# Values estimated by a neural network for possibly hypothetical materials

| compound | space group | functional | ρ(300 K) [μΩ-cm] |
|---|---|---|---|
| Hf₄ZrRe₂Ir | R3̄m | ML-DFT (r2SCAN) | 19.8 |
| Sn | P6₃/mmc | ML-DFT (r2SCAN) | 14.3 |